Properties predicted by machine learning for materials that may not exist (not simulated directly):

Calculations on PtAs2O7 [C2, No. 5] with ML-DD-r2SCANH with spin-orbit coupling yield an excess of the least direct gap over the band gap by DD-r2SCANH of 0.07 eV. Calculations on Ge5Cu2S8 [I-4, No. 82] with ML-DD-r2SCANH with spin-orbit coupling yield an excess of the least direct gap over the band gap by DD-r2SCANH of 0.07 eV. With ML-DD-r2SCANH with spin-orbit coupling, we obtain for CoH18C17N10 [I4/mmm] an excess of the least direct gap over the band gap by DD-r2SCANH of 0.09 eV. With ML-DD-r2SCANH with spin-orbit coupling, we obtain for KNaSe [Pnma] an excess of the least direct gap over the band gap by DD-r2SCANH of 0.00 eV. Calculations on Cd4SiSe6 [P1, No. 1] with ML-DD-r2SCANH with spin-orbit coupling yield an excess of the least direct gap over the band gap by DD-r2SCANH of 0.00 eV. With ML-DD-r2SCANH with spin-orbit coupling, we obtain for Rb3Zr(O2)4 [I-42m] an excess of the least direct gap over the band gap by DD-r2SCANH of 0.06 eV. With ML-DD-r2SCANH with spin-orbit coupling, we obtain for LiCuAl2S4 [Pc, No. 7] an excess of the least direct gap over the band gap by DD-r2SCANH of 0.01 eV. With ML-DD-r2SCANH with spin-orbit coupling, we obtain for Ag3VTe4 [P31, No. 144] an excess of the least direct gap over the band gap by DD-r2SCANH of 0.14 eV. With ML-DD-r2SCANH with spin-orbit coupling, we obtain for CsMn(CN)3 [Pccn, No. 56] an excess of the least direct gap over the band gap by DD-r2SCANH of 0.06 eV. Calculations on Mg30CdTe7Se24 [Cc, No. 9] with ML-DD-r2SCANH with spin-orbit coupling yield an excess of the least direct gap over the band gap by DD-r2SCANH of 0.00 eV. With ML-DD-r2SCANH with spin-orbit coupling, we obtain for beta-thallium triborate an excess of the least direct gap over the band gap by DD-r2SCANH of 0.04 eV. With ML-DD-r2SCANH with spin-orbit coupling, we obtain for LiPtAsS2 [P21] an excess of the least direct gap over the band gap by DD-r2SCANH of 0.31 eV.